Surrogate-model predictions

crystal  space group  system  theory  remark  result
tetragonal STO  I4/mcm, no. 140  nickel–hydrogen complex (Ni(Sr)–H(i))  estimated DFT-HSE06  -  pairing energy (> 0 is attractive) for neutral defects 1.21 eV
4H-silicon carbide  -  titanium–carbon complex (Ti(Si)–C(i))  ML-DFT-HSE06  shallow levels aren't counted  (+1/0) charge transition level above the VBM 1.36 eV
cubic germanium (Ge)  Fd-3m, no. 227  nickel interstitial migration, diamond-cubic, q = +2  ML-DFT-r2SCAN  -  migration barrier 0.42 eV
cubic cadmium telluride (CdTe)  F-43m, no. 216  ruthenium interstitial migration, zinc-blende, q = 0  ML-DFT-r2SCAN  -  migration barrier 0.68 eV
alpha-aluminum oxide  R-3c, no. 167  arsenic–germanium complex (As(O)–Ge(Al))  estimated DFT-HSE06  -  pairing energy (> 0 is attractive) for As(O)[+3] + Ge(Al)[+1] -> (As(O)–Ge(Al))[+4] -0.66 eV
diamond (carbon)  -  boron–silicon complex (B(C)–Si(C))  ML-DFT-HSE06  -  pairing energy (> 0 is attractive) for B(C)[−1] + Si(C)[0] + 2 h⁺ -> (B(C)–Si(C))[+1] 0.58 eV
monoclinic HZO (HfZrO4)  Pc, no. 7  lanthanum–oxygen complex (La(Hf)–O(i)), alloy in an ordered configuration  surrogate DFT-HSE06  shallow levels aren't counted  (−1/−3) charge transition level above the VBM 2.37 eV
CaF2  Fm-3m  interstitial Mn next to interstitial N  ML-predicted DFT-HSE06  shallow levels aren't counted  (+5/+4) charge transition level above the VBM 1.27 eV